Estimated by a model fitted to DFT

At the ML-predicted HSE06 level, migration of the cobalt interstitial in hexagonal BN (P63/mmc) (hexagonal, charge state +2) shows a migration barrier of 0.47 eV.
At the ML-predicted HSE06 level, vacancy-assisted diffusion of substitutional nickel on gallium sites in GaP (charge state -2) shows a migration barrier of 2.21 eV.
According to estimated HSE06, vacancy-assisted diffusion of substitutional selenium on tellurium sites in ZnTe (charge state 0) has a migration barrier of 2.1 eV.
At the ML-predicted HSE06 level, the (Si_As–Be_i) defect complex in GaAs shows a binding energy (positive if bound) for (Si_As-Be_i)⁺ from Si_As⁻ + Be_i²⁺ of 0.95 eV.
According to ML-estimated HSE06, S on O's site next to Si on Zr's site in monoclinic ZrO2 (P21/c) has a binding energy (positive if bound) for (S_O-Si_Zr)²⁺ from S_O²⁺ + Si_Zr⁰ of 1.89 eV.
At the estimated HSE06 level, the (B_In–Mg_In) defect complex in InP shows a binding energy (positive if bound) for (B_In-Mg_In)⁻ from B_In⁰ + Mg_In⁻ of 0.02 eV.
According to estimated HSE06, the (Y_Ge–C_i) defect complex in quartz-type GeO2 (remark: shallow levels aren't counted) has a donor ionization energy (+/0) of 1.5 eV.
According to estimated HSE06, F on O's site next to interstitial Co in monoclinic HfO2 (P21/c) has a binding energy (positive if bound) for Fermi level at the host's own trapped hole's level of -0.67 eV.
According to ML-estimated HSE06, Cl on O's site next to Sc on Zn's site in wurtzite ZnO (P63mc) has a binding energy (positive if bound) for neutral pair from neutral constituents of -0.75 eV.
According to ML-estimated HSE06, the (Sr_Ga–F_i) defect complex in GaN (remark: shallow levels aren't counted) has an acceptor ionization energy (0/-) of 1.05 eV.
At the ML-predicted HSE06 level, the (Fe_In–Sn_In) defect complex in bixbyite In2O3 (Ia-3) shows a binding energy (positive if bound) for EF = Ev + Eg/2 of 0.01 eV.
At the ML-predicted HSE06 level, the (Vac_W–Be_i) defect complex in 2H-WSe2 shows a binding energy (positive if bound) for (Vac_W-Be_i)⁻ from Vac_W²⁻ + Be_i⁺ of 2.73 eV.
According to estimated HSE06, the (Na_Al–Co_i) defect complex in AlN (remark: shallow levels aren't counted) has a (+/0) CTL above the VBM of 1.42 eV.
According to ML-predicted HSE06, As on N's site next to interstitial Li in Si2N2O (Cmc21) has a binding energy (positive if bound) for EF = Ev + Eg/2 of 0.29 eV.
At the surrogate HSE06 level, Zn on C's site next to a vacancy of C in C (Fd-3m) shows a binding energy (positive if bound) for neutral pair from neutral constituents of 7.87 eV.
At the ML-estimated r²SCAN level, Lu migration by the interstitial mechanism in SiO2 (P3221) (α-quartz, charge +1) shows a migration barrier of 0.78 eV.